Rough figures, taken from calculations and perturbed at random

| Crystal | Symmetry | System | Functional | Remark | Result |
|---|---|---|---|---|---|
| bulk 2H-WSe2 | - | 0 state of interstitially diffusing Si | approximate r2SCAN | - | energy barrier for diffusion (excluding formation) (within the (0 0 1) plane) 1.14 eV |
| C-type Sc2O3 | - | aluminum substituting for scandium paired with a vacancy on the scandium site | approximate HSE06 | - | E_B (neutral) 0.34 eV |
| α-quartz SiO2 | - | Ga substituting for Si and B occupying one Si site on neighbouring sites | approximate HSE06 | - | transition level above valence band (-1/-2) 3.52 eV |
| tungstenite (WS2) | P63/mmc | Mo_W substitution next to interstitial hydrogen | approximate HSE06 | - | energy gain upon Mo_W(0) + H_i(+1) → Mo_W–H_i(+1) 0.41 eV |
| 4H-SiC | - | beryllium on the silicon site next to a P_C substitution | approximate HSE06 | - | charge-conserving binding energy for Be_Si(-2) + P_C(+1) → Be_Si–P_C(-1) 1.93 eV |
| monoclinic HfO2 | - | Al_Hf-F_O complex | approximate HSE06 | the host may rearrange around Al_Hf–F_O(+2) | energy of the +2/+1 transition above the valence band top -0.4 eV |
| 2H-AlN | - | nearest-neighbor pair of Zn replacing an Al atom and Zn on the Al site | approximate HSE06 | - | energy lowering upon pairing, Zn_Al(-1) + Zn_Al(0) → Zn_Al–Zn_Al(-1) 0.42 eV |
| Si-I | - | nearest-neighbour configuration of Sn occupying one Si site and a single H interstitial | approximate HSE06 | - | neutral binding energy -0.32 eV |
| zinc-blende InP | - | N_P-Zn_In complex | approximate HSE06 | - | neutral-state association energy -0.37 eV |
| β-Ga2O3 | - | H_i defect directly beside N occupying one O site | approximate HSE06 | - | binding energy (positive if they attract) (between neutral defects) 3.44 eV |
| wurtzite GaN | P63mc | As on N's site next to S on N's site | approximate HSE06 | - | binding energy for all-neutral constituents -0.15 eV |
| β-Si3N4 | - | C on N's site next to Ti on Si's site | approximate HSE06 | - | ε(0/-1) above the valence band maximum 1.6 eV |
| monoclinic ZrO2 | - | yttrium substituting for zirconium beside a silicon atom occupying a zirconium site | approximate HSE06 | some electrons of Si_Zr–Y_Zr(-3) may be the host's own | ε(-1/-3) − E_V 4.53 eV |
| cubic Y2O3 | Ia-3 | Si_Y-V_O complex | approximate HSE06 | - | binding energy of the pair in charge state +1 0.96 eV |
| c-BN | - | Be on B's site next to Mg on B's site | approximate HSE06 | - | ε(0/-1) above the valence band maximum 0.23 eV |
| diamond-cubic Ge | Fd-3m | As_Ge-H_i complex | approximate HSE06 | - | neutral binding energy 1.73 eV |